Approximate values: calculated results with some random noise added.

With approximate r²SCAN, the lowest energy found relative to the nearest pair (charge 0, 4.01 Å apart) for aluminum on a lattice site paired with nitrogen on a lattice site (Al_{Ge}–N_{Ge}) in diamond-cubic Ge (Fd-3m, cubic) is about 0.96 eV.
The short answer is that the approximate r²SCAN lowest energy found relative to the nearest pair (charge -2, 5.68 Å apart) for aluminum on a lattice site paired with boron on a lattice site (Al_{Ge}–B_{Ge}) in diamond-cubic Ge is -0.1 eV.
Modelling copper replacing zinc paired with fluorine replacing oxygen (Cu_{Zn}–F_{O}) in wurtzite ZnO with approximate r²SCAN, one finds that the lowest energy found relative to the nearest pair (charge 0, 3.79 Å apart) is about 0.4 eV.
In the case of sulfur on a lattice site paired with tin on a lattice site (S_{Ge}–Sn_{Ge}) in diamond-cubic Ge, the lowest energy found relative to the nearest pair (charge +2, 5.68 Å apart) from approximate r²SCAN is about 0.30 eV.
This section concerns germanium replacing zirconium paired with a vacant oxygen site (Ge_{Zr}–Va_{O}) in m-ZrO2, whose lowest energy found relative to the nearest pair (charge +2, 4.81 Å apart) in approximate r²SCAN is 0.78 eV.
Going by approximate r²SCAN, the lowest energy found relative to the nearest pair (charge +1, 5.45 Å apart) for In on Si's site next to Se on Si's site in diamond cubic Si (Fd-3m) should be about 1.22 eV.
The approximate r²SCAN prediction for the lowest energy found relative to the nearest pair (charge -1, 5.67 Å apart) of indium replacing gallium paired with zinc replacing gallium (In_{Ga}–Zn_{Ga}) in cubic GaAs is about -0.13 eV.
The short answer is that the approximate r²SCAN lowest energy found relative to the nearest pair (charge 0, 4.52 Å apart) for carbon replacing oxygen paired with tungsten replacing hafnium (C_{O}–W_{Hf}) in monoclinic HfO2 (P2_1/c, monoclinic) (remark: C_O–W_Hf can rearrange into a lower defect) is about 3.54 eV.
With exchange and correlation described by approximate r²SCAN, the lowest energy found relative to the nearest pair (charge +1, 2.95 Å apart) for aluminum on a lattice site paired with sulfur on a lattice site (Al_{C}–S_{C}) in C (Fd-3m, cubic) is about 0.81 eV.
Result for sulfur replacing carbon paired with scandium replacing silicon (S_{C}–Sc_{Si}) in 4H-SiC (P6_3mc, hexagonal), approximate r²SCAN level, lowest energy found relative to the nearest pair (charge +1, 4.4 Å apart): 1.15 eV.
The approximate r²SCAN number for the lowest energy found relative to the nearest pair (charge -3, 3.84 Å apart) of calcium replacing hafnium paired with nitrogen replacing oxygen (Ca_{Hf}–N_{O}) in monoclinic HfO2 is -0.6 eV.
With the approximate r²SCAN functional, the lowest energy found relative to the nearest pair (charge 0, 4.7 Å apart) for selenium replacing arsenic paired with zinc replacing gallium (Se_{As}–Zn_{Ga}) in zinc-blende GaAs works out to about 0.29 eV.
For reference, the approximate r²SCAN lowest energy found relative to the nearest pair (charge -1, 3.85 Å apart) for phosphorus on a lattice site paired with zinc on a lattice site (P_{Si}–Zn_{Si}) in diamond cubic Si (Fd-3m, cubic) is 0.55 eV.
